amorphous Ca72Al28 oxide by ML-r²SCAN+rVV10 (remark: a learned potential made the glass) => ρ 2.95 g/cc
GaMo3N5 in P-6m2, (0001) surface by ML-RPBE => hydrogen adsorption energy calculated with the RPBE functional -0.65 eV
film of HfSiO4(110) on K2MgH4(001) by ML-r²SCAN+rVV10 with HSE06 band edges => Ev(HfSiO4) - Ev(K2MgH4) -3.99 eV
C19H15N3OS in P21 by ML-r²SCAN+U+rVV10 => estimated bandgap energy 2.70 eV
cesium hexafluorotitanate(IV) in P-3m1, (01-12)-oriented surface by ML-r2SCAN => surface energy σ 0.18 J m⁻²
strontium dioxide in Pna21, chlorine replacing oxygen (ClO) by ML-DD-RSH-CAM (remark: further charges may be stable) => (0/+) thermodynamic transition level above the valence band edge 2.91 eV
Co2 Cu3 Fe7 Zr6 in R-3m by ML-r2SCAN => intrinsic resistivity at 300 K 57 μΩ-cm
Ca4AlO(BO3)3 in Cm by ML-r2SCAN => electronic dielectric constant 2.80
Ge1 O6 Sb2(10-1) surface in P21/c by ML-r2SCAN => surface energy σ 0.71 J m⁻²
Ag1 Ba1 Bi1 Sr1 in F-43m, bismuth-site vacancy (VBi) by ML-r²SCAN+rVV10 with HSE06 band edges (remark: further charges may be stable) => (0/+) thermodynamic transition level above the valence band edge 0.29 eV
PaHfN2 in P-31m, neutral N vacancy, N-rich by ML-r2SCAN => formation energy E_f 4.30 eV
P-3m1 TiS2(0001) on P4/nmm LaOF(001) by ML-r²SCAN+rVV10 with HSE06 band edges => Ev(TiS2) - Ev(LaOF) 1.09 eV
Ag1 Ni1 Si4 Sr2 in Amm2 by ML-r2SCAN => estimated bandgap energy 0.00 eV
ordered Mg0.5Cd0.5Te in I-42d, erbium replacing cadmium (ErCd), in the growth limit that most favours this defect by ML-r²SCAN+rVV10 with HSE06 band edges (remark: further charges may be stable) => midgap formation energy 0.91 eV
Ga3Ca on amorphous ZrO2 by ML-r2SCAN (remark: a learned potential made the glass; this method failed a lab check) => gate electrode EWF 3.57 eV
a-HfO2 with a crystalline Ir3MoC4 overlayer, interfacial oxygen 7 nm⁻² by ML-r2SCAN (remark: a learned potential made the glass; this method failed a lab check) => gate electrode EWF 4.81 eV
Mn2 Nb1 Si1 in Fm-3m, interchange of one Mn atom and one Nb atom, charge: 0 by ML-r2SCAN => formation energy of a close antisite pair 0.16 eV
amorphous 48SnO2·38CaO·14MgO by ML-r²SCAN+rVV10 (remark: a learned potential made the glass) => formation energy E_f -2.37 eV per atom
amorphous As5Ga15Nb80 by ML-r²SCAN+rVV10 (remark: a learned potential made the glass) => modulus of elasticity in tension 126 GPa
Si(111) with a Ni2Ge overlayer by ML-r2SCAN => interface energy per unit area 0.07 J m⁻²
amorphous Hf0.7Ta0.3O1.31N0.56 on 4H-SiC by ML-r²SCAN with hybrid band edges (remark: a learned potential made the glass; this method failed a lab check) => Ec(Hf0.7Ta0.3O1.31N0.56) - Ec(4H-SiC) -0.11 eV
amorphous Hf0.72Al0.22Sc0.06O1.175N0.457 by ML-r²SCAN with HSE06's shift (remark: a learned potential made the glass; this method failed a lab check) => estimated optical band gap (Tauc) 3.84 eV
amorphous La56Ta29Zn15 oxide by ML-r²SCAN with HSE06's shift (remark: a learned potential made the glass; this method failed a lab check) => estimated optical band gap (Tauc) 5.04 eV
NiAl(110) on BaF2(111) (fluorite structure) by ML-r²SCAN+rVV10 with HSE06 band edges => electron Schottky barrier 2.83 eV
In1 Ni1 S3 Zr1 in P21/m by ML-r²SCAN+rVV10 => shear modulus G 21.6 GPa
β-Ga2O3(001) with a Hf3Si2 overlayer by ML-r²SCAN with HSE06 band edges (remark: this method failed a lab check) => electron Schottky barrier -0.07 eV
In0.3125Ga0.6875As0.1875Sb0.8125–InAs0.75P0.25 heterointerface on a (001) InP substrate by ML-HSE06 with spin–orbit coupling (remark: this method failed a lab check) => Ev(In0.3125Ga0.6875As0.1875Sb0.8125) - Ev(InAs0.75P0.25) 0.80 eV
Cr(110)/SnO(001) by ML-r²SCAN+rVV10 with HSE06 band edges => electron Schottky barrier -0.18 eV
palladium in Fm-3m, Fe as a dilute alloying solute by ML-r2SCAN => solution energy relative to the elemental solute -0.81 eV
zirconium tungstate in P213, niobium replacing tungsten (NbW), in the growth limit that most favours this defect by ML-r²SCAN with HSE06 band edges (remark: further charges may be stable) => midgap formation energy 1.25 eV
In0.625Al0.375P–AlSb heterointerface on a (001) GaP substrate by ML-HSE06 with spin–orbit coupling (remark: this method failed a lab check) => Ev(In0.625Al0.375P) - Ev(AlSb) -1.33 eV
Ag2BeGeSe4 in I-4, (110) surface, from the bulk band edges by ML-r2SCAN => IP 5.84 eV